According to ML-HSE06+SOC, In0.875Ga0.125As0.3125P0.6875/In0.5625Ga0.4375As0.8125Sb0.1875 on GaSb(001) (remark: this method failed a lab check) has a band offset VBM(first layer) − VBM(second layer) of -0.3 eV.
According to ML-r2SCAN, SrMg2Ga2Sb2Pd12 in I4/mmm has a shear modulus of elasticity of 42 GPa.
At the ML-r2SCAN level, a (101)-oriented Mo4NiZn2Ti surface in I4/mcm shows a workfunction of 4.3 eV.
According to ML-r2SCAN with HSE06 band edges, a film of Mn2Ga5 on silicon(001) (remark: this method failed a lab check) has an n-SBH of 0.5 eV.
According to ML-r2SCAN+rVV10 with HSE06 band edges, the zirconia(001) (tetragonal zirconia structure)–copper(111) interface has an n-SBH of 1.2 eV.
According to ML-r2SCAN+rVV10 with HSE06 band edges, the point defect Sc_Hf in HfS2 in R-3m (remark: further charges may be stable) has a trap level Et − Ev (0/−1) of 0.0 eV.
At the ML-HSE06 level, the point defect S_W in WSeS in P-6m2 (remark: further charges may be stable) shows a trap level Et − Ev (0/−1) of 1.0 eV.
According to ML-DD-RSH-CAM, the point defect Ta_Mo in MoSrO4 in I41/a (remark: further charges may be stable) has a trap level Et − Ev (+1/0) of 2.4 eV.
At the ML-r2SCAN+rVV10 level, amorphous 57Ta2O5–43In2O3 (mol%) (remark: a learned potential made the glass) shows a dens. of 7.6 g/cm³.
At the ML-r2SCAN+rVV10 with HSE06 band edges level, monolayer HfSe2 on Ni(100) (remark: this method failed a lab check) shows an n-SBH of 0.2 eV.
At the ML-r2SCAN+D4 level, a (21-30)-oriented NbN2 surface in P63/mmc shows a surface formation energy of 1.6 J m-2.
At the ML model of a dielectric-dependent hybrid+SOC level, the β-Al0.75Ga1.25O3/β-In0.25Ga1.75O3 interface, coherently strained to (010)-oriented β-Al0.25Ga1.75O3 (remark: this method failed a lab check) shows a band offset VBM(first layer) − VBM(second layer) of 0.0 eV.